Estimates from a network trained on simulations for possibly hypothetical materials (not calculations):

When MoNi4/AlGaSb2 (001) is calculated with ML-r²SCAN, the interface energy is 0.43 J/m2.

When bilayer CoNiSe4 is calculated with ML-r²SCAN+rVV10 (remark: this method failed a lab check), the separation energy per unit area is 0.686 J/m2.